Estimated by a model fitted to DFT

TaRu(110) [P4/mmm] on MoS$_2$(0001) [P6$_3$/mmc] / estimated r2SCAN+rVV10 (remark: this method failed a lab check: work of separation) / work of separation 1.78 J/m²
OsAs$_2$(101) [Pnnm] on GeTe(110) [Fm$\bar{3}$m] / estimated r2SCAN+rVV10 / work of separation 1.3 J/m²
Hf$_2$Si(001) [I4/mcm] on NbC(100) [Fm$\bar{3}$m] / estimated r2SCAN+rVV10 / work of separation 3.95 J/m²
Pnma CuSbS2(001) on P4/nmm PbClF(001) / estimated r2SCAN+rVV10 / work of separation 0.25 J/m²
interface between Hf(0001) and MoO$_2$($\bar{1}$01) (tugarinovite type) / estimated r2SCAN+rVV10 (remark: this method has passed no lab check, and failed one on pairs that react) / work of separation 4.05 J/m²
LaSe(100) [Fm$\bar{3}$m] on Ta$_4$N$_5$(001) [I4/m] / estimated r2SCAN+rVV10 / work of separation 1.38 J/m²
Bi(01$\bar{1}$2) [R$\bar{3}$m] on YPO$_4$(110) [I4$_1$/amd] / estimated r2SCAN+rVV10 (remark: this method failed a lab check: work of separation) / work of separation 0.29 J/m²
LaSn$_3$(111) [Pm$\bar{3}$m] on Co$_2$MnAl(111) [Fm$\bar{3}$m] / estimated r2SCAN+rVV10 / work of separation 2.87 J/m²